Rough figures, taken from calculations and perturbed at random

We ran approximate HSE06 on the W_Hf-Y_Zr pair in Hf0.5Zr0.5O2 in hafnia's polar orthorhombic form, with Hf and Zr in alternate (001) planes (remark: some electrons of W_Hf–Y_Zr(-5) may be the host's own; some electrons of W_Hf(-4) may be the host's own) and found that its reaction energy gain for W_Hf(-4) + Y_Zr(-1) → W_Hf–Y_Zr(-5) is -0.34 eV.